Estimates, from a fitted model

# ML-estimated shear modulus [GPa]; ML-estimated volume per atom V₀ [Å³]; ML-estimated melting temperature T_m [K]
Sr₄GeMo₂H₁₂N₁₃: 24.8, 11.63, 990
RbAg2Ba3O6: 32.6, 18.46, 1500
Ge₀.₉Mg₀.₁: 38.2, 20.4, 730
Ca₄ZnRe₂Si₃O₁₈: 40.4, 12.57, 1400
BaMg₂Mn₃Al₃Si₅: 62, 17.09, 1400
Pd₀.₉Mg₀.₁: 51, 14.85, 1700
MnSi₂: 119, 12.21, 1500
BaH₂S₂: 10.4, 21.5, 820
Ti₆Nb₆Fe₂Si₂C₉: 139, 11.76, 2400
CeHfNO2: 100, 13.48, 2700
TiAsOs: 86, 15.09, 2000
TaRuW₂O₈ (P4₂/mnm): 95, 11.41, 1700
Mg2Si0.4312Ge0.0088Sn0.55Bi0.01: 38.8, 23.8, 1200
SrWO₃: 87, 12.68, 2100
Zr2SO3: 73, 13.51, 2400
Ba₀.₄₂Ni₄Sb₁₁.₅Sn₀.₅: 43.1, 23.1, 1100
VGe₀.₂₉₈₂Si₀.₆₉₅₈: 108, 13.59, 1800
CaPb2O5: 47.4, 14.15, 1500
BH₇InN: 6.9, 10.96, 410
GdBe₂₀Ru₂: 112, 9.71, 1900
Ba₀.₉₂Ni₄Sb₄.₈₄Sn₇.₁₆: 42.8, 22.9, 1100
H2IrC3O6: 10.5, 13.01, 540
Mg₃P₀.₄₀₇₉B₀.₅₈₇₁Bi₀.₉₉₅Te₀.₀₁ (P3̄m1): 31.7, 21.1, 1100
Ge₂Cs₃: 6.1, 42.7, 790
Co0.85Mg0.15: 65, 12.20, 1500
YbSiMo₂C: 81, 15.09, 2100
Sc2BaAl2O7: 69, 12.62, 2000
Ti₀.₁₅₂₄Nb₀.₆₀₉₆B₂: 221, 8.89, 2900
Pt₀.₉₃₁₂Zn₀.₀₃₈₈S₂: 36.1, 18.34, 1300
Zr₂Al₀.₁₃Bi₀.₈₇C: 73, 18.37, 2200
I₂O₇: 23.7, 14.39, 460
GaBMo: 131, 11.91, 1800